crystal  space group  system  method  energy to exchange two nearby atoms [eV]
RhIr$_{2}$Mg$_{6}$  P$\bar{3}$m1  Ir_Rh–Rh_Ir double antisite, charge: 0  ML-r2SCAN meta-GGA  0.0
CaGe$_{2}$P$_{2}$  P4$_{2}$mc  Ca_Ge–Ge_Ca double antisite, charge: 0  ML-r2SCAN+rVV10  2.7
Sn$_{3}$SrSb$_{4}$  Pnma  Sb_Sn–Sn_Sb double antisite, charge: 0  ML-r2SCAN+rVV10  0.2
AcCo2Si2  I4/mmm  Ac and Si on each other's sites, charge: 0  ML-r2SCAN meta-GGA  5.1